Approximate values: calculated results with some random noise added.

The upper bound on the migration barrier (in all three dimensions) that approximate r2SCAN meta-GGA assigns to F_{i} migration in rutile germanium dioxide (charge state -1) is about 1.58 eV.
Approximate HSE06 hybrid DFT | interstitial H next to interstitial H in ZrSiO4 (I41/amd) | binding energy (positive if they attract) (between neutral defects) | about 3.28 eV
When TaC on ZnO(000-1) (remark: this method failed its lab check) is treated with approximate r2SCAN with HSE06 band edges, the electron barrier is about -0.07 eV.
For the Σ3(112) GB in Mo with interstitial C at site 1 in a 2× supercell, the segregation energy per defect at the approximate r2SCAN meta-GGA level of theory is -1.8 eV.
